Surrogate-model predictions

Calculations on Be(0001) on OsO2(101) (rutile structure) with ML-r2SCAN+rVV10 (remark: this method has passed no lab check, and failed one on pairs that react) yield a work of separation of 3.82 J/m². With ML-r2SCAN+rVV10, we obtain for Fm-3m LaSe(100) on Pnma Sr2Sn(001) (remark: this method failed a lab check: work of separation) a work of separation of 0.84 J/m². Calculations on BaAg2(112) [Imma]/K2O(110) [Fm-3m] with ML-r2SCAN+rVV10 (remark: this method failed a lab check: work of separation) yield a work of separation of 0.92 J/m². Calculations on P4/mmm NbIr(101) on Pna21 BeSiN2(100) with ML-r2SCAN+rVV10 (remark: this method failed a lab check: work of separation) yield a work of separation of 3.99 J/m². Calculations on YbSi2(11-20) [P6/mmm]/Nb3Se4(11-20) [P63/m] with ML-r2SCAN+rVV10 yield a work of separation of 0.91 J/m². With ML-r2SCAN+rVV10, we obtain for AlTi4N3(0001) [P63/mmc]/YNi2(100) [Fd-3m] a work of separation of 4.08 J/m². With ML-r2SCAN+rVV10, we obtain for Hf2Si(101) [I4/mcm]/Fe2B(101) [I4/mcm] a work of separation of 3.86 J/m². With ML-r2SCAN+rVV10, we obtain for Cu3Au(100) [Pm-3m]/RhSi(100) [P213] a work of separation of 3.14 J/m². With ML-r2SCAN+rVV10, we obtain for YH2(111) [Fm-3m]/WN(0001) [P-6m2] a work of separation of 4.4 J/m². With ML-r2SCAN+rVV10, we obtain for Sn(110) [I41/amd]/Na2Te(110) [Fm-3m] (remark: this method failed a lab check: work of separation) a work of separation of 0.45 J/m². Calculations on TaSe3(10-2) [P21/m]/Ti2N(110) [P42/mnm] with ML-r2SCAN+rVV10 yield a work of separation of 3.18 J/m². Calculations on YSi2(11-20) [P6/mmm]/CdS(10-10) [P63mc] with ML-r2SCAN+rVV10 (remark: this method failed a lab check: work of separation) yield a work of separation of 0.93 J/m².